Q: What does ML-HSE06 give for CuP4O11 (copper(II) ultraphosphate) in P21/c?
A: The predicted bandgap energy is 4.56 eV.

Task: estimate the ML-HSE06 result for CsLi(NH2)2 in Pc.
Answer: predicted bandgap energy 3.84 eV